formula; space group; case; method; mean of the two principal surface stresses (tension positive) [N/m]
AlCuCo2; Fm-3m, no. 225; (111) surface plane; ML-r2SCAN; 1.12
ordered Hg0.75Zn0.25S; P-43m, no. 215; (100) surface plane; ML-r²SCAN+rVV10; 0.13
Ba5SiO4I6; C2/c, no. 15; (001) surface plane; ML-r²SCAN+rVV10; 0.13
Co3FeLiSiO7; R3m, no. 160; (11-20) surface plane; ML-r²SCAN+U; 0.46
TaZnO3; P-1, no. 2; (010) surface plane; ML-r2SCAN; 2.20
ZrGe; Pnma, no. 62; (111) surface plane; ML-r2SCAN; 1.81
Pt8Cr4Lu; I4/mmm, no. 139; (110) surface plane; ML-r2SCAN; 1.52
Na2HfGeO5; P4/nmm; (001) surface; ML-r2SCAN; -0.30
Li3Si5; Fdd2, no. 43; (010) surface plane; ML-r2SCAN; 0.35
MnW; P4/nmm, no. 129; (100) surface plane; ML-r2SCAN; 2.09
IrAlLi; P4/nmm, no. 129; (101) surface plane; ML-r2SCAN; 1.44
SnNiLa; Pnma, no. 62; (013) surface plane; ML-r2SCAN; 1.09
Te12H10Ra2O16; P-1, no. 2; (010) surface plane; ML-r²SCAN+rVV10; 0.09
YCl3; R-3; (10-11) surface; ML-r²SCAN+rVV10; 0.03
CaGe2Al2; I4/mmm, no. 139; (001) surface plane; ML-r2SCAN; 0.40
U2Ca6Sr4Te3O25; C2, no. 5; (001) surface plane; ML-r2SCAN; -0.29
NbSn3; C2/m, no. 12; (20-1) surface plane; ML-r2SCAN; 0.79
Ga3IrSc3P2; P-62m, no. 189; (10-10) surface plane; ML-r2SCAN; 1.44
AlGe2N3; P3m1, no. 156; (10-10) surface plane; ML-r2SCAN; -0.22
SCaP2O8; P21/m, no. 11; (010) surface plane; ML-r²SCAN+U; 0.38
Pd2ZrSi2; I4/mmm, no. 139; (103) surface plane; ML-r2SCAN; 1.73
Ga2Ir2Y2N; C2/m, no. 12; (100) surface plane; ML-r2SCAN; 1.17
ZrGe2O6; C2/c, no. 15; (11-1) surface plane; ML-r2SCAN; -0.18
Co6Ca3O11; P-3m1, no. 164; (10-10) surface plane; ML-r2SCAN; 0.39
Y2Te2W2Se5; Imm2, no. 44; (110) surface plane; ML-r²SCAN+rVV10; 0.75
PdMg; Pm-3m, no. 221; (111) surface plane; ML-r2SCAN; 1.34
NpZn5; P6/mmm; (10-11) surface; ML-r2SCAN; 1.02
ZrMgLu3N5; Cm, no. 8; (12-1) surface plane; ML-r2SCAN; 2.49
BeSiN2; Pna21, no. 33; (100) surface plane; ML-r2SCAN; -1.38
InOsVO; P4/nmm, no. 129; (110) surface plane; ML-r2SCAN; 1.40
ErAu; Pnma; (001) surface; ML-r2SCAN; 0.91
MgLiSb; P63/mmc, no. 194; (10-11) surface plane; ML-r2SCAN; 0.01